Approximate values: calculated results with some random noise added.

We report the approximate HSE06 association energy (neutral defects, positive if bound) for Ga_In-Sn_In in cubic indium oxide as about 0.33 eV.
Q: What is the approximate HSE06 association energy (neutral defects, positive if bound) for Sn on Zn's site next to a vacancy of O in wurtzite ZnO (P63mc)? A: 1.19 eV.
With approximate HSE06, the association energy (neutral defects, positive if bound) for Se_P-Se_P in zincblende indium phosphide is about -0.67 eV.
The association energy (neutral defects, positive if bound) that approximate HSE06 assigns to Ca_La-Va_La in rhombohedral lanthanum aluminate (R-3c, no. 167) (remark: the host may rearrange around Ca_La–v_La(0)) is about 1.12 eV.
Entry for La_Hf-Va_O in ferroelectric orthorhombic hafnium oxide: approximate HSE06 association energy (neutral defects, positive if bound) = about 4.1 eV.
Here the association energy (neutral defects, positive if bound) for In_Ga-S_As in zincblende gallium arsenide (F-43m, no. 216) is given by approximate HSE06 as about 0.6 eV.
We consider W_Mo-H_i in 2H-molybdenum disulfide, for which the approximate HSE06 association energy (neutral defects, positive if bound) is about 0.1 eV.
Approximate HSE06 | Mg_Ga-Sn_Ga in cubic gallium arsenide | association energy (neutral defects, positive if bound) | about 1.73 eV
The approximate HSE06 prediction for the association energy (neutral defects, positive if bound) of N_C-O_i in 4H-silicon carbide (P63mc, no. 186) is about 0.52 eV.
With the approximate HSE06 functional, the association energy (neutral defects, positive if bound) for Ga_Ge-Va_O in rutile germanium dioxide (P42/mnm, no. 136) works out to about 2.5 eV.
Result for Au_Si-Bi_Si in c-silicon, approximate HSE06 level, association energy (neutral defects, positive if bound): 1.33 eV.
